Surrogate-model predictions

surrogate r2SCAN+rVV10 gives CdTe(100) (F$\bar{4}$3m) with a Zr$_2$Si(001) (I4/mcm) overlayer (remark: this method failed a lab check: work of separation) a work of separation of 2.34 J/m².
surrogate r2SCAN+rVV10 gives Fe$_3$C(110) (Pnma) with a NbB$_2$(10$\bar{1}$1) (P6/mmm) overlayer a work of separation of 3.73 J/m².
surrogate r2SCAN+rVV10 predicts that ZnAl$_2$O$_4$(110) (Fd$\bar{3}$m) with a SrTiO$_3$(110) (Pm$\bar{3}$m) overlayer has a work of separation of 2.84 J/m².
surrogate r2SCAN+rVV10 gives Rb$_2$Se(110) (Fm$\bar{3}$m) with a Pd(110) (Fm$\bar{3}$m) overlayer (remark: this method failed a lab check: work of separation) a work of separation of 1.27 J/m².